Surrogate-model predictions

1. I-42m Cu2HgGeS4(103) on I-42m Ag2ZnSnS4(103): ML-estimated r2SCAN+rVV10 work of interfacial separation 0.96 J m-2
2. C2/c Nb2O5(100) on I4/mmm Sr4P2O(101): ML-estimated r2SCAN+rVV10 work of interfacial separation 1.49 J m-2
3. cubic PbS(111)/trigonal SrZn2P2(0001) junction: ML-estimated r2SCAN+rVV10 work of interfacial separation 0.53 J m-2
4. Zn(0001)/fluorite-structured BaF2(111) interface: ML-estimated r2SCAN+rVV10 (remark: this method failed a lab check: a work of adhesion's change between two substrates) work of separation (WoS) 0.36 J m-2
5. bcc Li(110)/fcc Ni(100) junction: ML-estimated r2SCAN+rVV10 work of interfacial separation 2.51 J m-2
6. cubic LaMg(110)/rhombohedral MgTiO3(01-12) junction: ML-estimated r2SCAN+rVV10 (remark: this method failed a lab check: work of separation) work of interfacial separation 1.58 J m-2
7. hexagonal Ru(0001)/trigonal Ge2Sb2Te5(0001) junction: ML-estimated r2SCAN+rVV10 (remark: this method failed a lab check: work of separation) work of interfacial separation 2.03 J m-2
8. Fm-3m RbF(100) on Cmcm NaAlF4(010): ML-estimated r2SCAN+rVV10 work of interfacial separation 0.37 J m-2
9. Pm-3m PdCu3(110) on Pm-3m YAg(110): ML-estimated r2SCAN+rVV10 work of interfacial separation 3.61 J m-2
10. monoclinic Ir4Si5(001)/tetragonal CuBSe2(110) junction: ML-estimated r2SCAN+rVV10 (remark: this method failed a lab check: work of separation) work of interfacial separation 1.21 J m-2
11. fcc Cu(111)/cubic ZrMo2(111) junction: ML-estimated r2SCAN+rVV10 work of interfacial separation 3.94 J m-2
12. B2 HoMg(110)/ferroelectric orthorhombic ZrO2(100) junction: ML-estimated r2SCAN+rVV10 (remark: this method failed a lab check: work of separation) work of interfacial separation 2.01 J m-2
13. Immm Nb3B4(001) on Fm-3m PbTe(100): ML-estimated r2SCAN+rVV10 (remark: this method failed a lab check: work of separation) work of interfacial separation 2.1 J m-2
14. rhombohedral Sb2Te3(0001)/tetragonal WO3(001) junction: ML-estimated r2SCAN+rVV10 work of interfacial separation 0.28 J m-2
15. Ce(111)/Sr-terminated cubic perovskite-structured SrVO3(001) interface: ML-estimated r2SCAN+rVV10 (remark: this method has passed no lab check, and failed one on pairs that react) work of separation (WoS) 1.53 J m-2
16. tetragonal CuAlS2(110)/orthorhombic LiB3O5(100) junction: ML-estimated r2SCAN+rVV10 work of interfacial separation 1.02 J m-2
17. I4/mcm Ba3SiO5(110) on P63/mmc YCuO2(10-10): ML-estimated r2SCAN+rVV10 work of interfacial separation 0.99 J m-2
18. cubic Cu3Au(111)/hexagonal NbSe2(0001) junction: ML-estimated r2SCAN+rVV10 work of interfacial separation 1.32 J m-2
19. tetragonal TaO2(100)/aragonite-type NdBO3(101) junction: ML-estimated r2SCAN+rVV10 (remark: this method failed a lab check: work of separation) work of interfacial separation 1.13 J m-2
20. brownmillerite-type Ca2Al2O5(110)/rock-salt KF(100) junction: ML-estimated r2SCAN+rVV10 work of interfacial separation 0.86 J m-2
21. hexagonal TaB2(10-11)/cubic ZrB12(110) junction: ML-estimated r2SCAN+rVV10 work of interfacial separation 2.97 J m-2
22. Pmmn TaNi3(001) on Pmc21 AlGaN2(010) [wurtzite (10-10)]: ML-estimated r2SCAN+rVV10 (remark: this method failed a lab check: work of separation) work of interfacial separation 2.81 J m-2
23. AlB2-type ThNi2(10-10)/tetragonal PdHg(110) junction: ML-estimated r2SCAN+rVV10 work of interfacial separation 2.77 J m-2
24. cubic LuS(100)/cubic InAs(100) junction: ML-estimated r2SCAN+rVV10 (remark: this method failed a lab check: work of separation) work of interfacial separation 1.11 J m-2
25. fcc Rh(100)/cubic Fe(100) junction: ML-estimated r2SCAN+rVV10 work of interfacial separation 4.83 J m-2
26. cubic ScS(100)/β-W(110) junction: ML-estimated r2SCAN+rVV10 work of interfacial separation 2.43 J m-2
27. cubic Li2S(111)/benitoite-type BaTiSi3O9(0001) junction: ML-estimated r2SCAN+rVV10 work of interfacial separation 0.72 J m-2
28. orthorhombic Ru5Si3(010)/orthorhombic Rb2Se3(010) junction: ML-estimated r2SCAN+rVV10 (remark: this method failed a lab check: work of separation) work of interfacial separation 1.15 J m-2
29. fcc Pt(100)/orthorhombic CaCl2(100) junction: ML-estimated r2SCAN+rVV10 (remark: this method failed a lab check: work of separation) work of interfacial separation 0.79 J m-2
30. orthorhombic RuB2(100)/α-GaGeTe(0001) junction: ML-estimated r2SCAN+rVV10 (remark: this method failed a lab check: work of separation) work of interfacial separation 0.66 J m-2
31. K(110)/anti-rutile-structured Ti2N(110) interface: ML-estimated r2SCAN+rVV10 (remark: this method has passed no lab check, and failed one on pairs that react) work of separation (WoS) 1.01 J m-2
32. cubic CoSi(100)/cubic GeTe(100) junction: ML-estimated r2SCAN+rVV10 (remark: this method failed a lab check: work of separation) work of interfacial separation 1.73 J m-2